ML estimates (not simulated directly).

Calculations on orthorhombic BaNi2Si2 in Cmcm with ML-r2SCAN meta-GGA (remark: without LO-TO splitting) yield a top zone-centre optical mode of 419 cm-1.
With ML-r2SCAN+U, we obtain for monoclinic Ba2NiNb2O8 in C2/c (remark: without LO-TO splitting) a top zone-centre optical mode of 846 cm-1.
Calculations on Ca3Al2Ge3O12 in Ia-3d with ML-r2SCAN meta-GGA (remark: without LO-TO splitting) yield a top zone-centre optical mode of 840 cm-1.
Calculations on tetragonal Cs7SrFe8O16 in I-4m2 with ML-r2SCANh (remark: without LO-TO splitting) yield a top zone-centre optical mode of 768 cm-1.
Calculations on monoclinic Ba2WO2N2 in C2/m with ML-r2SCAN meta-GGA (remark: without LO-TO splitting) yield a top zone-centre optical mode of 992 cm-1.
Calculations on monoclinic NdBiH8N2O4 in P21/c with ML-r2SCAN+rVV10 (remark: without LO-TO splitting) yield a top zone-centre optical mode of 3775 cm-1.
Calculations on CaTe3O10 in P-3c1 with ML-r2SCAN meta-GGA (remark: without LO-TO splitting) yield a top zone-centre optical mode of 818 cm-1.
With ML-r2SCAN+rVV10, we obtain for CaSe in Pm-3m (remark: without LO-TO splitting) a top zone-centre optical mode of 126 cm-1.
With ML-r2SCAN meta-GGA, we obtain for tetragonal Ba4MgF10 in I4/m (remark: without LO-TO splitting) a top zone-centre optical mode of 388 cm-1.
Calculations on triclinic La4NiSn2S7 in P1 with ML-r2SCAN meta-GGA (remark: without LO-TO splitting) yield a top zone-centre optical mode of 315 cm-1.
Calculations on tetragonal Mg2CdMn2Te5 in I-4m2 with ML-r2SCAN+rVV10 (remark: without LO-TO splitting) yield a top zone-centre optical mode of 275 cm-1.
With ML-r2SCAN+U, we obtain for Ca2MnZrO6 in P21/c (remark: without LO-TO splitting) a top zone-centre optical mode of 778 cm-1.
With ML-r2SCAN+U, we obtain for monoclinic K4Fe3BO8 in C2/c (remark: without LO-TO splitting) a top zone-centre optical mode of 1067 cm-1.
Calculations on Ba2La2Ti4GaO14 in C2/c with ML-r2SCAN meta-GGA (remark: without LO-TO splitting) yield a top zone-centre optical mode of 774 cm-1.
With ML-r2SCAN meta-GGA, we obtain for orthorhombic Na2ZnOF2 in Cmc21 (remark: without LO-TO splitting) a top zone-centre optical mode of 607 cm-1.
Calculations on hexagonal WMo3Te4S4 in P-6m2 with ML-r2SCAN+rVV10 (remark: without LO-TO splitting) yield a top zone-centre optical mode of 427 cm-1.
With ML-r2SCAN+rVV10, we obtain for hexagonal ordered InSe0.25S0.75 in P63/mmc (remark: without LO-TO splitting) a top zone-centre optical mode of 304 cm-1.
Calculations on Mg2BiHfO6 in R3 with ML-r2SCAN meta-GGA (remark: without LO-TO splitting) yield a top zone-centre optical mode of 659 cm-1.
Calculations on cubic Mg3MnS4 in P-43m with ML-r2SCAN meta-GGA (remark: without LO-TO splitting) yield a top zone-centre optical mode of 344 cm-1.
Calculations on monoclinic LaYTe in Cc with ML-r2SCAN meta-GGA (remark: without LO-TO splitting) yield a top zone-centre optical mode of 158 cm-1.
Calculations on triclinic BaSr3Al6Sb2Te16 in P-1 with ML-r2SCAN meta-GGA (remark: without LO-TO splitting) yield a top zone-centre optical mode of 368 cm-1.
Calculations on rhombohedral Cs4HgP2 in R-3m with ML-r2SCAN+rVV10 (remark: without LO-TO splitting) yield a top zone-centre optical mode of 337 cm-1.
With ML-r2SCAN+U, we obtain for rhombohedral ZnMnAl2O6 in R3 (remark: without LO-TO splitting) a top zone-centre optical mode of 733 cm-1.
Calculations on triclinic Mn3Ca5Te8 in P-1 with ML-r2SCAN+rVV10 (remark: without LO-TO splitting) yield a top zone-centre optical mode of 210 cm-1.
Calculations on rhombohedral Si3Ag16S13 in R-3m with ML-r2SCAN+rVV10 (remark: without LO-TO splitting) yield a top zone-centre optical mode of 536 cm-1.
Calculations on hexagonal SnCaAs2 in P-6m2 with ML-r2SCAN+rVV10 (remark: without LO-TO splitting) yield a top zone-centre optical mode of 249 cm-1.
With ML-r2SCAN+rVV10, we obtain for orthorhombic La3ScSe6 in Cmc21 (remark: without LO-TO splitting) a top zone-centre optical mode of 271 cm-1.
With ML-r2SCAN meta-GGA, we obtain for orthorhombic KTl2CuO2 in Pnnm (remark: without LO-TO splitting) a top zone-centre optical mode of 599 cm-1.
Calculations on NaLa3SiAg2Se8 in P21 with ML-r2SCAN+rVV10 (remark: without LO-TO splitting) yield a top zone-centre optical mode of 405 cm-1.
Calculations on monoclinic Rb4Sn6Te11Se in Cc with ML-r2SCAN+rVV10 (remark: without LO-TO splitting) yield a top zone-centre optical mode of 218 cm-1.
Calculations on rhombohedral Na7Zr6F31 in R-3 with ML-PBE0 (remark: without LO-TO splitting) yield a top zone-centre optical mode of 594 cm-1.
With ML-r2SCAN+U, we obtain for BaHgAlF7 in Pmma (remark: without LO-TO splitting) a top zone-centre optical mode of 651 cm-1.